{"formula": "RaIrO₃", "sg": "#12", "xc": "ML-r²SCAN", "predicted electronic band gap [eV]": 0.00}